Machine-learning estimates for materials that may not exist (not calculations):

Q: What does ML-r2SCAN+rVV10 give for ordered PbTe0.75S0.25(0001) surface [R-3m, no. 166] (from the bulk band edges)?
A: The ionization potential (IP) is 4.4 eV.

Task: estimate the ML-HSE06 result for CaSb2F8(110) surface [C2/m, no. 12] (from the bulk band edges).
Answer: ionization potential (IP) 7.6 eV

Task: estimate the ML-HSE06 result for the (110) surface of K4Ti(P2O6)2 [C2/c] (from the bulk band edges).
Answer: ionization potential (IP) 4.5 eV

Q: What does ML-HSE06 give for Sb2SeS2(10-1) surface [C2/m, no. 12] (from the bulk band edges)?
A: The ionization potential (IP) is 5.5 eV.

Task: estimate the ML-HSE06 result for In3ScO6(11-20) surface [R-3, no. 148] (from the bulk band edges).
Answer: ionization potential (IP) 7.0 eV

Q: What does ML-HSE06 give for Cd2TiGeO6(100) surface [P2_1/c, no. 14] (from the bulk band edges)?
A: The ionization potential (IP) is 7.9 eV.

Task: estimate the ML-HSE06 result for Ca3Bi2Al2O3(02-21) surface [R32, no. 155] (from the bulk band edges).
Answer: ionization potential (IP) 4.1 eV

Task: estimate the ML-r2SCAN result for C2ONSF(110) surface [Pca2_1, no. 29] (from the bulk band edges).
Answer: ionization potential (IP) 7.4 eV